ML estimates.

* SnGe2Si [I-42d], (110) surface, from the bulk band edges: ML-DFT (r2SCAN) ionization potential (IP) 4.76 eV
* Ru5WLa2Si2 [P4/mbm]: ML-DFT (r2SCAN) predicted E_gap 0.00 eV
* V2AlO6 [Pbcn], (110) surface: ML-DFT (r2SCAN) ionization potential (IP) 6.34 eV
* TiLa2Se5 [Pnma], Mg incorporated on the La sublattice (MgLa), in the growth regime where the defect forms most readily: ML-r²SCAN with HSE06 band edges (remark: further charges may be stable) energy of defect formation with the Fermi level at the gap centre 1.02 eV
* Ti3Pt/AlGaAs2(110) stack: ML-r²SCAN with HSE06 band edges (remark: this method failed a lab check) n-type Schottky barrier 0.70 eV
* SnSiO2F4 [P-1], (10-1) slab, from the bulk band edges: ML-hybrid DFT (HSE06) ionization potential (IP) 10.93 eV
* In4ON3 [P-43m], (111) surface: ML-DFT (r2SCAN) *H2O adsorption energy ΔE from r2SCAN -0.85 eV
* Al2O3-HfO2-SiO2 glass (30.7 mol% Al2O3 and 27.5 mol% SiO2, balance HfO2): ML-DFT (r2SCAN) (remark: a learned potential made the glass) total dielectric constant (electronic + ionic) 10.3
* aluminum antimonide/In0.5Al0.4375Ga0.0625As0.875Sb0.125 interface grown on InP(001): ML-HSE06 + spin-orbit coupling (remark: this method failed a lab check) conduction band step from AlSb to In0.5Al0.4375Ga0.0625As0.875Sb0.125 -0.47 eV
* Ag3RhY3Si2 [C2]: ML-DFT (r2SCAN) predicted E_gap 0.00 eV
* In0.79La0.21O1.5 glass: ML-DFT (r2SCAN) (remark: a learned potential made the glass) total dielectric constant (electronic + ionic) 17.9
* Sr2Ru2O7 [Ima2]: ML-HSE06, on the structure from r²SCANh ε∞ (HSE06) 7.30
* olivine FeLiPO4, neutral O monovacancy (VO), O-rich growth conditions: ML-DFT (r2SCAN) formation enthalpy 4.75 eV
* Zn3BeO4 [I-42m], Ag on Zn's site: ML-hybrid DFT (HSE06) (remark: further charges may be stable) acceptor level (-/0) above Ev 1.41 eV
* Ga5Zn6 [Cm], (20-1) slab: ML-DFT (r2SCAN) γ_surf 0.58 J m-2
* In0.25Ga0.75As0.375P0.625/AlAs on AlAs0.9375P0.0625(001): ML-HSE06 + spin-orbit coupling (remark: this method failed a lab check) valence band step from AlAs to In0.25Ga0.75As0.375P0.625 0.33 eV
* film of crystalline Ru3Pd on zirconia, interfacial oxygen 7 nm⁻²: ML-DFT (r2SCAN) (remark: a learned potential made the glass) unrelaxed Wad 1.73 J m-2
* LaTa3O9 [C2/m], Mg on La's site, in the growth that favours it most: ML-r²SCAN with HSE06 band edges (remark: further charges may be stable) energy of defect formation with the Fermi level at the gap centre 1.92 eV
* niobium disilicide (10-10)/MgAl2C2(10-11) Schottky contact: ML-r²SCAN+rVV10 with HSE06 band edges (remark: this method failed a lab check) n-type Schottky barrier 1.46 eV
* Cd8Zn3Mg5Te3O13 [P6_3mc]: ML-DFT (r2SCAN) modulus of rigidity 27.9 GPa
* Mg5Nb2Ga2GeN10 [C2/c], Mg on Ga's site: ML-DD-RSH-CAM (remark: further charges may be stable) acceptor level (-/0) above Ev 0.22 eV
* amorphous Se85Sr15 oxide: an ML model of a learned potential density 3.80 g/cc
* Nb4Ge4OsRu7 [Pbcn]: ML-DFT (r2SCAN) modulus of rigidity 105 GPa
* 1L-BiOI contacted by palladium(100): ML-r²SCAN+rVV10 with HSE06 band edges (remark: this method failed a lab check) n-type Schottky barrier -0.24 eV
* GaTeF [P2_1/m]: ML-r²SCAN+rVV10 average electron effective mass 0.34 mₑ
* Mg2SiO4 [Imma], interstitial H, in the growth that favours it most: ML-r²SCAN with HSE06 band edges (remark: further charges may be stable) energy of defect formation with the Fermi level at the gap centre 1.78 eV
* CrMo6 [I4/mmm]: ML-DFT (r2SCAN) plasma frequency ωp 6.61 eV
* Fe3Rh2Pd3 [P4/mmm], (001) surface: ML-DFT (r2SCAN) vacuum work function 4.69 eV
* Fr2O [Pnma], (031) surface: ML-r²SCAN+rVV10 ionization potential (IP) 1.80 eV
* OsLi2Br6 [P3_221]: ML-r²SCAN+rVV10 predicted E_gap 0.38 eV
* AgLiCl2 [R-3m]: ML-hybrid DFT (HSE06) predicted E_gap 4.15 eV
* ZnPtDy [P6_3/mmc]: ML-DFT (r2SCAN) bulk modulus 111 GPa